SrHfO3/Ba0.5Sr0.5Zr0.75Sn0.25O3 on BiLuO3(001) was studied in an ML model of a dielectric-dependent hybrid+SOC (remark: this method failed a lab check), where its electron barrier from the first layer into the second equals -0.50 eV. Within an ML model of a dielectric-dependent hybrid+SOC, a β-Al1.25In0.5Ga0.25O3/β-Al1.5In0.5O3 heterostructure, strained to β-Ga2O3 (010) (remark: this method failed a lab check) is found to have an electron barrier from the first layer into the second of 0.42 eV. Within an ML model of a dielectric-dependent hybrid+SOC, a KTa0.5Nb0.5O3/Ba0.5Ca0.5Hf0.75Ge0.25O3 heterostructure, strained to LaScO3 (001) (remark: this method failed a lab check) is found to have an electron barrier from the first layer into the second of 2.69 eV. a BaSnO3/SrHf0.75Ti0.25O3 heterostructure, strained to SrHfO3 (001) was studied in an ML model of a dielectric-dependent hybrid+SOC (remark: this method failed a lab check), where its electron barrier from the first layer into the second equals 1.88 eV. Within an ML model of a dielectric-dependent hybrid+SOC, a LaGa0.25Y0.75O3/PbSnO3 heterostructure, strained to SrZr0.5Sn0.5O3 (001) (remark: this method failed a lab check) is found to have an electron barrier from the first layer into the second of -2.85 eV. Within an ML model of a dielectric-dependent hybrid+SOC, a β-AlIn0.25Ga0.75O3/β-Al0.25In0.5Ga1.25O3 heterostructure, strained to β-Al0.5Ga1.5O3 (001) (remark: this method failed a lab check) is found to have an electron barrier from the first layer into the second of -0.77 eV. a β-Al0.75In0.5Ga0.75O3/β-Al0.25In0.25Ga1.5O3 heterostructure, strained to β-Al0.5In0.25Ga1.25O3 (−201) was studied in an ML model of a dielectric-dependent hybrid+SOC (remark: this method failed a lab check), where its electron barrier from the first layer into the second equals -0.12 eV. BaHf0.5Ti0.5O3/Ba0.5Pb0.5SnO3 on Ba0.5Pb0.5SnO3(001) was studied in an ML model of a dielectric-dependent hybrid+SOC (remark: this method failed a lab check), where its electron barrier from the first layer into the second equals -1.22 eV.